Values estimated by a neural network for materials that may not exist (not simulated directly).

MgSrF4 (space group P21/c) by ML-r2SCAN+U → vibrational free energy (600 K) -88 meV/atom
tetragonal Rb2SI2Cl4 (space group I4/m) by ML-r2SCAN+rVV10 → vibrational free energy (600 K) -232 meV/atom